Formula  Functional  Remark  Work of separation [J/m²]
hexagonal LaCu<sub>2</sub> (10-11)/tetragonal ZnCN<sub>2</sub> (110) interface  ML-r2SCAN+rVV10  this method failed a lab check  1.29
cubic Rb<sub>2</sub>O (100)/tetragonal BaTe<sub>3</sub> (100) interface  ML-r2SCAN+rVV10  this method failed a lab check  0.50
β-Mo<sub>2</sub>N (001)/orthorhombic V<sub>2</sub>B<sub>3</sub> (010) interface  ML-r2SCAN+rVV10  this method failed a lab check  5.25
P42/mnm SnO2(100) on Ia-3 Y2O3(110)  ML-r2SCAN+rVV10  this method failed a lab check  1.29
R-3m PtCoO2(0001) on C2/m Ga2O3(100)  ML-r2SCAN+rVV10  this method failed a lab check  2.53
hexagonal NbSe<sub>2</sub> (0001)/MAX-phase V<sub>2</sub>GaC (0001) interface  ML-r2SCAN+rVV10  this method failed a lab check  2.81
bcc Li (110)/rhombohedral InF<sub>3</sub> (10-14) interface, coincidence cell 2  ML-r2SCAN+rVV10  this method failed a lab check  3.51
Fm-3m LiH(100) on P63mc CdS(10-10)  ML-r2SCAN+rVV10  this method failed a lab check  0.49
cubic PbSe (110)/orthorhombic RuP<sub>2</sub> (010) interface  ML-r2SCAN+rVV10  this method failed a lab check  0.94
P2/c InTaO4(110) on Pm-3n Nb3Te(111)  ML-r2SCAN+rVV10  this method failed a lab check  3.00
hexagonal InGaO<sub>3</sub> (11-20)/tetragonal HfO<sub>2</sub> (100) interface  ML-r2SCAN+rVV10  this method failed a lab check  2.20
Fm-3m Ir(110) on I-42d AgInS2(101)  ML-r2SCAN+rVV10  this method failed a lab check  2.46
fcc Pd (111)/hexagonal CdO (0001)A interface  ML-r2SCAN+rVV10  this method failed a lab check  1.94
orthorhombic Sr<sub>2</sub>Nb<sub>2</sub>O<sub>7</sub> (010)/hexagonal ZnO (10-10) interface  ML-r2SCAN+rVV10  this method failed a lab check  1.00
hexagonal MoS<sub>2</sub> (0001)/trigonal Ge<sub>2</sub>Sb<sub>2</sub>Te<sub>5</sub> (0001) interface  ML-r2SCAN+rVV10  this method failed a lab check  0.29
SiC (110) [F-43m]/trigonal SiO<sub>2</sub> (10-11) interface, coincidence cell 2  ML-r2SCAN+rVV10  this method failed a lab check  2.77